# Output of a DFT surrogate for possibly hypothetical materials

Calculations on the (0001) facet of Zn-Al compound Zn2Al7 [P-31m] with ML-r²SCAN yield an adsorption energy of O by r2SCAN of -0.42 eV. With ML-RPBE, we obtain for the (001) surface of VFeNiPt [I-4m2] an adsorption energy of O by RPBE of -0.79 eV. With an ML model of the study of adsorption in HSE06 (starting from r2SCAN's structures), we obtain for the (001) facet of zirconium carbide Zr8C5 [P-4m2] an adsorption energy of O by HSE06 of -3.41 eV. Calculations on the (010) facet of tantalum tin rhodium oxide Ta4SnRh3O7 [Cmmm] with an ML model of the study of adsorption in HSE06 (starting from r2SCAN's structures) yield an adsorption energy of O by HSE06 of 1.24 eV. With an ML model of the study of adsorption in HSE06+D4 (starting from r2SCAN+rVV10's structures), we obtain for the (001) surface of AgPbOBr [P4/nmm] an adsorption energy of CO by HSE06+D4 of -0.34 eV. Calculations on the (100) facet of Y-Pd compound YPd2 [Fd-3m] with ML-r²SCAN yield an adsorption energy of OOH by r2SCAN of 1.34 eV. Calculations on the (11-21) facet of Co-Mg-Al compound CoMgAl [P-62m] with an ML model of the study of adsorption in HSE06+D4 (starting from r2SCAN's structures) yield an adsorption energy of S by HSE06+D4 of -2.53 eV. With an ML model of the study of adsorption in HSE06 (starting from r2SCAN+rVV10's structures), we obtain for CsLaGeS4(001) surface [P21/m] an adsorption energy of CO by HSE06 of -0.11 eV. Calculations on NaTaGeO5(001) surface [C2/c] with ML-RPBE yield an adsorption energy of CH3 by RPBE of 1.42 eV. With ML-RPBE, we obtain for the (010) facet of scandium platinum sulfide ScPt2S [Cmcm] an adsorption energy of O by RPBE of 1.22 eV. With an ML model of the study of adsorption in HSE06 (starting from r2SCAN's structures), we obtain for the (010) surface of ScCu3Al2 [Cmmm] an adsorption energy of O by HSE06 of -2.16 eV. With an ML model of the study of adsorption in HSE06 (starting from r2SCAN's structures), we obtain for the (130) facet of tungsten nickel boride W3NiB3 [Cmcm] an adsorption energy of H by HSE06 of -1.03 eV.